Output of a DFT surrogate (not calculations)

GeSe(100)/RaF2(111) interface; ML-r²SCAN+rVV10 (remark: this method failed a lab check); work of separation 0.3 J/m²